# Learned estimates of DFT results for materials that may not exist (not first-principles results)

ML-DFT-r2SCAN run on nickel in ruthenium at 850 K finished: free energy of grain boundary segregation = -0.38 eV
ML-DFT-r2SCAN run on Pb in Ru at 700 K finished: free energy of grain boundary segregation = -1.00 eV
ML-DFT-r2SCAN run on O in Al at 900 K finished: free energy of grain boundary segregation = -0.29 eV
ML-DFT-r2SCAN run on Fe in Cu at 600 K finished: free energy of grain boundary segregation = -0.15 eV
ML-DFT-r2SCAN run on strontium in rhodium at 500 K finished: free energy of grain boundary segregation = -1.86 eV
ML-DFT-r2SCAN run on sulfur in gold at 500 K finished: free energy of grain boundary segregation = -0.69 eV
ML-DFT-r2SCAN run on Sn in W at 600 K finished: free energy of grain boundary segregation = -1.55 eV
ML-DFT-r2SCAN run on silicon in nickel at 650 K finished: free energy of grain boundary segregation = -0.40 eV
ML-DFT-r2SCAN run on fluorine in copper at 700 K finished: free energy of grain boundary segregation = -0.92 eV
ML-DFT-r2SCAN run on Zr in Ag at 600 K finished: free energy of grain boundary segregation = -0.14 eV
ML-DFT-r2SCAN run on sulfur in iridium at 750 K finished: free energy of grain boundary segregation = -1.83 eV
ML-DFT-r2SCAN run on zirconium in nickel at 400 K finished: free energy of grain boundary segregation = -1.16 eV
ML-DFT-r2SCAN run on chromium in rhodium at 450 K finished: free energy of grain boundary segregation = -0.11 eV
ML-DFT-r2SCAN run on osmium in tungsten at 600 K finished: free energy of grain boundary segregation = -1.23 eV
ML-DFT-r2SCAN run on lanthanum in aluminum at 750 K finished: free energy of grain boundary segregation = -1.79 eV